Machine-learning estimates, not calculations

compound  theory  remark  ideal work of separation [J/m2]
P2/c ScTaO4(010) on Pnma Sr3SiO(010)  ML-predicted r²SCAN+rVV10  -  1.5
P-3m1 ZrTe2(0001) on R-3m Ti8C5(0001)  ML-predicted r²SCAN+rVV10  -  2.2
stannite Ag2ZnSnS4(001) covered by orthorhombic Pd3Te2(010)  ML-predicted r²SCAN+rVV10  this method failed a lab check: work of separation  0.9
hexagonal ZnO(11-20) covered by tetragonal NiSi3P4(101)  ML-predicted r²SCAN+rVV10  -  1.4
Pm-3m LaMg(100) on Ccce AuSn4(010)  ML-predicted r²SCAN+rVV10  -  2.2
orthorhombic IrGe(011) covered by tetragonal TiAl(101)  ML-predicted r²SCAN+rVV10  -  3.3
cubic Sc3InN(100) covered by hexagonal Pr(0001)  ML-predicted r²SCAN+rVV10  -  2
rhombohedral Cs2O(0001) covered by CsCl-type NdHg(111)  ML-predicted r²SCAN+rVV10  this method failed a lab check: work of separation  0.4
Cmcm TaB(010) on F-43m AlP(110)  ML-predicted r²SCAN+rVV10  this method failed a lab check: work of separation  3.2
cubic CeO2(111) covered by orthorhombic YF3(101)  ML-predicted r²SCAN+rVV10  -  0.9
orthorhombic Y3TaO7(100) covered by tetragonal ZrSiSe(001)  ML-predicted r²SCAN+rVV10  this method failed a lab check: work of separation  0.4
hexagonal PtSn(10-10) covered by C15 NdPt2(100)  ML-predicted r²SCAN+rVV10  -  2.6
Ba(110) on TiSi(110) (FeB structure)  ML-predicted r²SCAN+rVV10  this method has passed no lab check, and failed one on pairs that react  1.6
C2/c Cu6Sn5(100) on Pnma Sr3SiO(100)  ML-predicted r²SCAN+rVV10  this method failed a lab check: work of separation  1.5
C2/c BiVO4(010) on P-31m SrSb2O6(10-12)  ML-predicted r²SCAN+rVV10  -  1.1
I-4 Ni3P(110) on R-3m PtCoO2(01-12)  ML-predicted r²SCAN+rVV10  -  2
tetragonal LiOH(001) covered by rock-salt LiI(110)  ML-predicted r²SCAN+rVV10  -  0.3
monoclinic Bi2O3(010) covered by orthorhombic HfTe5(010)  ML-predicted r²SCAN+rVV10  this method failed a lab check: work of separation  0.2
scheelite-type SrZnF4(101) covered by hexagonal SrPd5(10-10)  ML-predicted r²SCAN+rVV10  this method failed a lab check: work of separation  1.3
trigonal SrZn2P2(0001) covered by bcc Ta(110)  ML-predicted r²SCAN+rVV10  this method failed a lab check: work of separation  2.5
Fm-3m InTe(100) on I-4 ZnAl2Te4(100)  ML-predicted r²SCAN+rVV10  this method failed a lab check: work of separation  0.2
Cmcm HfTe5(010) on C2/m BiSe2(10-1)  ML-predicted r²SCAN+rVV10  this method failed a lab check: work of separation  0.3
P21/c ZnAs2(100) on R-3m NaErS2(10-14)  ML-predicted r²SCAN+rVV10  -  0.6
rock salt-structured ZrC(110)/Pt(111) interface  ML-predicted r²SCAN+rVV10  this method has passed no lab check, and failed one on pairs that react  4.9